Machine-learning estimates, not calculations

{"compound": "ZnTe", "space_group": "F-43m", "system": "Be on interstitial sites in charge state +2, zinc-blende", "method": "ML-estimated r2SCAN", "migration enthalpy [eV]": 0.57}
{"compound": "C", "space_group": "Fd-3m", "system": "vacancy on the C sublattice as a nearest neighbour of the Te-on-C substitution", "method": "surrogate HSE06", "association energy for Te_C(0) + v_C(-2) → Te_C–v_C(-2) [eV]": 10.82}
{"compound": "beta-Si3N4", "system": "complex of substitutional Sn on the Si site and C on the Si sublattice at nearest-neighbour separation", "method": "estimated HSE06", "remark": "shallow levels aren't counted", "+1/0 transition level relative to the CBM (downward) [eV]": 5.18}
{"compound": "4H-SiC", "system": "Zn-on-C substitution next to Mg at a site normally held by Si", "method": "ML-HSE06", "remark": "shallow levels aren't counted", "-1/-2 level relative to the VBM [eV]": 1.99}
{"compound": "hexagonal La2O3", "system": "extra K atom between lattice sites directly beside a single O vacancy", "method": "estimated HSE06", "binding energy of the -3 complex [eV]": 0.68}
{"compound": "ceria (CeO2)", "space_group": "Fm-3m", "system": "Ga_Ce substitutional defect and substitutional I on the O site on neighbouring sites", "method": "ML-HSE06", "binding energy of the neutral pair [eV]": 4.41}
{"compound": "GaSb-I", "system": "hafnium atom occupying a gallium site paired with a missing antimony atom", "method": "ML-HSE06", "complex binding energy with E_F at mid-gap [eV]": 0.78}
{"compound": "Hf0.5Zr0.5O2 in hafnia's polar orthorhombic form, with Hf and Zr in alternate (001) planes", "system": "single W atom replacing Hf paired with one Be atom in place of a host Hf atom at nearest-neighbour distance", "method": "surrogate HSE06", "binding energy (positive if they attract) (Be_Hf(-2) + W_Hf(-1) → Be_Hf–W_Hf(-3)) [eV]": -0.09}
{"compound": "antiferrodistortive SrTiO3", "system": "C on Ti's site next to Sn on Ti's site", "method": "ML-HSE06", "remark": "shallow levels aren't counted", "+1/0 level, VBM-referenced [eV]": 0.53}
{"compound": "hafnon (HfSiO4)", "system": "As on O's site next to interstitial Ni", "method": "estimated HSE06", "pair binding energy for a Fermi level at the valence band's top [eV]": -2.93}
{"compound": "wurtzite GaN", "system": "V_N-F_i complex", "method": "ML-predicted HSE06", "energy gain upon v_N(+1) + F_i(-1) → v_N–F_i(0) [eV]": 1.72}
{"compound": "SiO2", "system": "interstitial P atom in charge state +3, α-quartz", "method": "ML-predicted r2SCAN", "migration energy [eV]": 1.2}
{"compound": "zinc-blende GaP", "system": "Ca_Ga with a neighbouring V_Ga with charge -4", "method": "estimated r2SCAN", "migration enthalpy [eV]": 2.21}
{"compound": "bixbyite Y2O3", "system": "Li on Y's site next to Li on Y's site", "method": "ML-predicted HSE06", "binding energy (positive if they attract) (Li_Y(-1) + Li_Y(-1) → Li_Y–Li_Y(-2)) [eV]": 1.04}
{"compound": "monoclinic HfO2", "space_group": "P21/c", "system": "nearest-neighbor pair of a Li atom at an interstitial site and a V_O vacancy", "method": "surrogate HSE06", "binding energy (Fermi level at mid-gap) [eV]": -0.17}
{"compound": "monoclinic ZrO2", "system": "La-on-Zr substitution and P on the Zr sublattice on neighbouring sites", "method": "ML-predicted HSE06", "remark": "shallow levels aren't counted", "+2/+1 thermodynamic level (from VBM) [eV]": 0.25}